Rough figures, taken from calculations and perturbed at random.

For the Sb-for-As or Sb-for-P substitution at the heterointerface of In0.5Ga0.5As on (001)-oriented InP (2D concentration of 0.72×10¹⁴ atoms per cm²), approximate r2SCAN meta-GGA gives the change in the band offsets of In0.5Ga0.5As relative to InP as about 0.01 eV.
For the change in the band offsets of Al0.25Ga0.75As relative to GaAs for the In-for-Al or In-for-Ga substitution at the heterointerface of Al0.25Ga0.75As on (001)-oriented GaAs (2D concentration of 1.56×10¹⁴ atoms per cm²), the approximate r2SCAN meta-GGA value is about 0.00 eV.
If you need the change in the band offsets of Al0.25Ga0.75N relative to GaN for Mn in place of Al or Ga at the interface of Al0.25Ga0.75N on GaN(0001) (2.85×10¹⁴ per cm²), approximate r2SCAN meta-GGA gives 0.1 eV.
Within approximate r2SCAN meta-GGA, the change in the band offsets of AlAs relative to GaAs for Sb replacing As at the interface between AlAs and the GaAs(001) substrate (2D concentration of 1.56×10¹⁴ atoms per cm²) comes to 0.03 eV.
The approximate r2SCAN meta-GGA prediction for the change in the band offsets of Al0.25Ga0.75N relative to GaN of Sb replacing N at the interface between Al0.25Ga0.75N and the GaN(0001) substrate (2D concentration of 0.71×10¹⁴ atoms per cm²) is about -0.08 eV.
With approximate HSE06 hybrid DFT, the change in the band offsets of In0.5Ga0.5As relative to InP for Sb in place of As or P at the interface of In0.5Ga0.5As on InP(001) (1.43×10¹⁴ per cm²) is 0.03 eV.
Method: approximate r2SCAN meta-GGA; property: change in the band offsets of AlN relative to GaN; structure: P in place of N at the interface of AlN on GaN(0001) (0.71×10¹⁴ per cm²); value: -0.06 eV.
With the approximate HSE06 hybrid DFT functional, the change in the band-edge discontinuities (germanium minus Si0.25Ge0.75) for lead replacing germanium or silicon at the interface between the Ge layer and the Si0.25Ge0.75(001) substrate (2D concentration of 1.59×10¹⁴ atoms per cm²) (remark: the alloy is an ordered stand-in) works out to -0.01 eV.
Modelling Sc_Al, Sc_Ga or Sc_In at the In0.5Al0.5As/In0.5Ga0.5As(001) interface (2D concentration of 0.72×10¹⁴ atoms per cm²) with approximate r2SCAN meta-GGA, one finds that the change in the band offsets of In0.5Al0.5As relative to In0.5Ga0.5As is about 0.02 eV.
This section concerns the N-for-As or N-for-P substitution at the heterointerface of In0.5Ga0.5As on (001)-oriented InP (2D concentration of 0.72×10¹⁴ atoms per cm²), whose change in the band offsets of In0.5Ga0.5As relative to InP in approximate r2SCAN meta-GGA is about 0.0 eV.
When Pb in place of Ge or Si at the interface of Si0.5Ge0.5 on Si(110) (1.19×10¹⁴ per cm²) (remark: the alloy is an ordered stand-in) is treated with approximate r2SCAN meta-GGA, the change in the band offsets of Si0.5Ge0.5 relative to Si is -0.03 eV.
Turning to the Fe-for-Al or Fe-for-Ga substitution at the heterointerface of Al0.25Ga0.75N on (0001)-oriented GaN (2D concentration of 2.85×10¹⁴ atoms per cm²), the approximate r2SCAN meta-GGA change in the band offsets of Al0.25Ga0.75N relative to GaN amounts to about 0.0 eV.
